Estimated by a model fitted to DFT

monoclinic HfO2 in P21/c, complex of an O-site vacancy and an interstitial Co atom by ML-HSE06 (remark: shallow levels aren't counted) => (1−/2−) thermodynamic transition level above the valence band edge 5.33 eV